Estimated by a model fitted to DFT

Within ML-predicted r2SCAN+rVV10, the YPt3(110) [Pm-3m]/WSi2(110) [I4/mmm] interface is found to have a work of separation of 4.6 J/m².

the CaAg(111) [Cmcm]/SrMg2N2(0001) [P-3m1] interface was studied in ML-predicted r2SCAN+rVV10 (remark: this method failed a lab check: work of separation), where its work of separation equals 1 J/m².

the TiTe2(0001) [P-3m1]/ZrMo2(100) [Fd-3m] interface was studied in ML-predicted r2SCAN+rVV10, where its work of separation equals 1.9 J/m².

Within ML-predicted r2SCAN+rVV10, the MoSi2(110) [I4/mmm]/TiC(100) [Fm-3m] interface is found to have a work of separation of 2.7 J/m².

Within ML-predicted r2SCAN+rVV10, the Ag(111)/WC-terminated W2C(110) interface (remark: this method has passed no lab check, and failed one on pairs that react) is found to have a work of separation of 2.3 J/m².

Within ML-predicted r2SCAN+rVV10, the Au(110) [Fm-3m]/Ga2AsP(112) [P-4m2] [zincblende (110)] interface (remark: this method failed a lab check: work of separation) is found to have a work of separation of 1.4 J/m².

Within ML-predicted r2SCAN+rVV10, the Ir(111)/Zr-terminated SrZrO3(101) interface (remark: this method failed a lab check: a work of adhesion's change between two substrates) is found to have a work of separation of 1.5 J/m².

Within ML-predicted r2SCAN+rVV10, the AgMg(110)/LaAlO3(11−20) interface (remark: this method failed a lab check: a work of adhesion's change between two substrates) is found to have a work of separation of 1.3 J/m².

Within ML-predicted r2SCAN+rVV10, the Cr(110)/C-terminated Ti3AlC(111) interface (remark: this method has passed no lab check, and failed one on pairs that react) is found to have a work of separation of 4.7 J/m².

Within ML-predicted r2SCAN+rVV10, P4/mmm MnGa(001) on F-43m ScPtSb(100) (remark: this method failed a lab check: work of separation) is found to have a work of separation of 2.5 J/m².

the Pb(111)/TiAl-terminated Ti3AlN(111) interface was studied in ML-predicted r2SCAN+rVV10 (remark: this method has passed no lab check, and failed one on pairs that react), where its work of separation equals 2.1 J/m².

the La(0001) [P63/mmc]/Mg2PN3(100) [Cmc21] interface was studied in ML-predicted r2SCAN+rVV10 (remark: this method failed a lab check: work of separation), where its work of separation equals 1.6 J/m².